# Surrogate-model predictions for known or invented materials

- CaBi2O4 [C2/m], Pr on Ca's site, in the growth that favours it most: ML-r²SCAN with HSE06 band edges (remark: further charges may be stable) formation energy with Fermi level in mid gap -0.20 eV